Surrogate-model predictions

compound, functional, interfacial work of separation [J/m2]
trigonal MgBe2N2(0001) grown on orthorhombic TlI(010), estimated r2SCAN+rVV10, 0.33